ML-HSE06 gives Ba<sub>4</sub>CuGa<sub>3</sub> (Pmm2) an estimated band gap of 0.00 eV. ML-r2SCAN gives LaAg<sub>3</sub>O(PO<sub>4</sub>)<sub>3</sub> (P2<sub>1</sub>/m) a formation energy of -1.88 eV/atom. ML-HSE06+D3 predicts that VSbTe4 (C2/m) has an estimated band gap of 0.00 eV. ML-r²SCAN+rVV10 gives Pnma ThSe2(101) on Pbcn AlTaO4(010) (remark: this method failed a lab check) a work of separation of 0.64 J/m².